# Predictions of a model fitted to DFT for known or invented materials (not calculations)

When MnPd2F11 (Ibam, #72) is calculated with ML-r²SCAN+rVV10, the electron band mass is 3.9 m₀.

When Rb2Ge(PO4)2 (P-3) is calculated with ML-r2SCAN meta-GGA, the electron band mass is 0.61 m₀.

We ran ML-r²SCAN+rVV10 on Tl2PdP4Se6S2 (P-1) and found that its directionally averaged lattice thermal conductivity κ_l at room temperature for a monoisotopic composition (Peierls–Boltzmann equation, r2SCAN) is 0.42 W/(m K).

We ran ML-r2SCAN meta-GGA on La3MgAg4 (112) (P4/mmm, #123) and found that its WF is 3.04 eV.

When Sc2Mn2In (P4/mbm, #127) is calculated with ML-r2SCAN meta-GGA, the ħω_p is 2.90 eV.

When non-crystalline 43.5MgO·38.8SiO2·17.6La2O3 is calculated with ML-r²SCAN+rVV10 (remark: a learned potential made the glass), the ρ is 4.20 g/cc.

When Ba18Sr6MnCr3Sb20 (P6_3/mcm, #193) is calculated with ML-r2SCAN meta-GGA, the electron band mass is 1.93 m₀.

When carbon at the bismuth position in BiGeTe3 (C222, #21) is calculated with ML-r²SCAN with HSE06 band edges (remark: further charges may be stable), the E(1-/0) - E_VBM is 0.02 eV.

We ran ML-HSE06+SOC on ZnS0.5625Te0.4375/Al0.4375Ga0.5625As on GaAs(001) (remark: this method failed a lab check) and found that its barrier height for electrons going from the first layer to the second layer is 0.05 eV.

We ran ML-HSE06 hybrid DFT on amorphous Mg65Sb30Al5 oxide (remark: a learned potential made the glass) and found that its estimated electronic band gap taking tail states into account is 4.11 eV.

We ran ML-r2SCAN meta-GGA on Zr6Tc3Ge2N4 (P1, #1) and found that its K_0 is 207 GPa.

We ran ML-r²SCAN+rVV10 on the MoN (10-10)/BAs (110) interface (remark: this method failed a lab check) and found that its work per unit area to separate the interface into two free surfaces is 2.30 J m-2.